Machine-learning estimates, not calculations

Within surrogate HSE, the Li-W pair (Li$_\text{C}$–W$_\text{C}$) in cubic diamond (carbon) (remark: shallow levels aren't counted) is found to have a (-1/0) charge transition level below the CBM of 2.23 eV.
Within ML-estimated HSE, La on Ga's site next to Mo on Ga's site in β-Ga2O3 [C2/m] (remark: shallow levels aren't counted) is found to have a (+1/+2) charge transition level below the CBM of 2.14 eV.
The B-Sb pair (B$_\text{Zr}$–Sb$_\text{Zr}$) in monoclinic HfZrO$_{4}$ (hafnium zirconate) [Pc, no. 7] (ordered arrangement of the alloy atoms) was studied in ML-estimated HSE (remark: shallow levels aren't counted), where its (+2/+3) charge transition level below the CBM equals 5.16 eV.
The N-Cl pair (N$_\text{O}$–Cl$_\text{i}$) in alpha-aluminium oxide [R$\bar{3}$c, no. 167] was studied in ML-HSE (remark: shallow levels aren't counted), where its (-2/-1) charge transition level below the CBM equals 2.95 eV.
The Ba-P pair (Ba$_\text{Hf}$–P$_\text{O}$) in monoclinic hafnium dioxide [P2$_{1}$/c, no. 14] was studied in ML-predicted HSE (remark: shallow levels aren't counted), where its (-3/-1) charge transition level below the CBM equals 2.27 eV.
Within estimated HSE, the Al-Mn pair (Al$_\text{Si}$–Mn$_\text{Si}$) in sinoite (disilicon dinitride oxide) (remark: shallow levels aren't counted) is found to have a (-1/0) charge transition level below the CBM of 4.68 eV.
The Ca-Y pair (Ca$_\text{Ga}$–Y$_\text{Ga}$) in GaN (gallium(III) nitride) was studied in ML-estimated HSE (remark: shallow levels aren't counted), where its (0/+1) charge transition level below the CBM equals 3.09 eV.
Within ML-estimated HSE, the O-Cr pair (O$_\text{S}$–Cr$_\text{i}$) in molybdenite (molybdenum(IV) sulfide) [P6$_{3}$/mmc, no. 194] (remark: shallow levels aren't counted) is found to have a (0/+1) charge transition level below the CBM of 0.16 eV.